# Machine-learning estimates for possibly hypothetical materials (not simulated directly)

ML-r2SCAN meta-GGA run on Mg6PdPt (Pm-3), (221) surface finished: surface energy = 1.0 J/m^2
ML-r²SCAN+U and HSE06 run on Mn2TiSe4 (P4322) finished: clamped-ion dielectric permittivity ε(∞) = 10
ML-DD-RSH-CAM with spin-orbit coupling run on Na2Ta2Sn2O9 (P-1) finished: estimated E_gap = 4.2 eV
ML-r²SCAN+rVV10 run on Sr9Zr3As4P8 (P4/mbm) finished: average electron effective mass = 1.2 m₀
ML-HSE06+D3 run on PbHgB4S16N16 (P-3m1) finished: heat of formation = 0.0 eV atom⁻¹
ML-DFT (PBEsol) run on Pt3Ga5Si (C2/c) finished: bulk modulus K = 138 GPa
ML-r²SCAN+rVV10 run on Ga4SbAsP2 (Pc) finished: G-modulus = 48 GPa
ML-DFT (PBEsol) run on Hf3CP2 (P-3m1) finished: bulk modulus K = 183 GPa
ML-r²SCAN+rVV10 run on melt-quenched amorphous La0.48Zr0.27Si0.25Ox (remark: a learned potential made the glass) finished: energy of formation = -3.6 eV atom⁻¹
ML-r2SCAN meta-GGA run on Zr3Au on top of ZnO(10-10) finished: areal energy density of the interface = -3.8 J/m^2
ML-r²SCAN+rVV10 run on melt-quenched amorphous Sn0.41Mg0.39In0.11Ga0.09Ox (remark: a learned potential made the glass) finished: density ρ = 5.5 g cm⁻³
ML-r2SCAN meta-GGA run on Yb2Gd3Y2TaO12 (P2/m) finished: electronic contribution to the dielectric constant from r2SCAN = 5.9
ML-TASK run on HfSeS (P3m1) finished: estimated E_gap = 1.5 eV
ML-r²SCAN+rVV10 run on BaSiTe3 (P21/c) (remark: without LO-TO splitting) finished: top zone-centre optical mode = 402 cm-1
ML-r²SCAN+rVV10 run on two-layer NaOH slab (remark: this method failed a lab check) finished: work of separation W_sep = 0.38 J/m^2
ML-HSE06 hybrid DFT run on Li2Ca2BiSb (P-6m2) finished: estimated E_gap = 0.9 eV
ML-r2SCAN meta-GGA run on ScZrRuIr (F-43m) finished: heat of formation = -0.9 eV atom⁻¹
ML-r²SCAN with HSE06 band edges run on BaGa2Zr2O8 (P21/c), Mg_Ga center, in the growth regime where the defect forms most readily (remark: further charges may be stable) finished: formation energy (E_F = E_g/2) = 0.4 eV
ML-r²SCAN+rVV10 run on melt-quenched amorphous yttrium silicon oxynitride (Y0.9Si0.1O1.393N0.105) (remark: a learned potential made the glass) finished: density ρ = 4.9 g cm⁻³
ML-r2SCAN meta-GGA run on crystalline V3Pt on an amorphous Al2O3 substrate, interfacial oxygen 4.5 nm⁻² (remark: a learned potential made the glass) finished: rigid work of separation = 2.5 J/m^2
ML-r2SCAN meta-GGA run on Y3Ag4Zn2 (C2/m) finished: Drude plasma energy ħΩ_p = 4.4 eV
ML-r2SCAN meta-GGA run on IrPtSi2 (Pmn21), (101) surface finished: surface energy = 1.8 J/m^2
ML-r2SCAN meta-GGA run on AgZn2(SeO3)2(OH) (P21/c) finished: heat of formation = -1.1 eV atom⁻¹
ML-r2SCAN meta-GGA run on Ca2V3Si (R-3m) finished: G-modulus = 40 GPa
ML-r²SCAN+rVV10 with HSE06 band edges run on ordered Si0.5Ge0.5Te2 (P21/c), Sb_Ge center (remark: further charges may be stable) finished: (+/0) defect level above the top of the valence band = 0.5 eV
ML-r²SCAN+rVV10 run on HgGa2Se2S2 (C2), neutral Se vacancy, Se-rich finished: energy of formation = 2.1 eV
ML-r2SCAN meta-GGA run on amorphous SiO2/HfO2 with an oxide layer of 50% Al and 50% Ba (remark: a learned potential made the glass; this method failed a lab check; the HfO2 is largely crystalline) finished: ΔV_th = -0.74 V
ML-r2SCAN meta-GGA run on face-centered cubic rhodium, Ti as a dilute alloying solute finished: solution energy relative to the elemental solute = -2.7 eV
ML-r2SCAN meta-GGA run on ScHf3N (Pm-3m), V_N⁰ center, at the N-rich extreme finished: energy of formation = 4.2 eV
ML-r²SCAN+D3 run on melt-quenched amorphous Se0.51Te0.25As0.2Si0.04 (remark: a learned potential made the glass) finished: ΔE_f = 0.0 eV atom⁻¹
ML-HSE06 hybrid DFT run on MoSnS3 (Pnma), (101) surface, from the bulk band edges finished: ionization potential = 4.8 eV
ML-HSE06 hybrid DFT run on LiAl2P5H4 (P2/c) finished: estimated E_gap = 2.8 eV